Estimates, from a fitted model

For each compound: ML-estimated modulus of rigidity [gigapascals]; ML-estimated enthalpy of formation from the elements [eV/atom]; ML-estimated volume per atom [Å^3]
TiC₀.₀₈N₀.₉₂ = 197, -1.72, 9.63
Y₂(LiO₃)₃ = 49.5, -2.14, 10.57
selenium hexafluoride = 4.27, -1.62, 14.77
Si4S = 35.3, -0.25, 20.3
Te₂C₂Rh = 18.5, 0.28, 21.8
MgSi₀.₈Sn₀.₂N₂ = 95, -1.22, 11.25
CaSc2Al2O7 = 84, -3.65, 11.03
Cs8Mo3RuO15 = 12.4, -2.05, 21.6
Ta₀.₉₅Ti₀.₀₅C₀.₉₉₄ = 220, -0.75, 10.98
BaLa₂Sn₃O₁₀ = 78, -2.79, 14.02
Cr₂InC = 79, -0.08, 12.63
Sr₂CdSb₂ = 21.4, -0.90, 33.1
MoCuAs₂ = 65, -0.24, 16.01
TlPrTe₂ = 18.2, -1.20, 35.4
Co₃Ni₂Ge = 79, -0.16, 11.29
LaZr₂Al = 32.3, -0.30, 24.6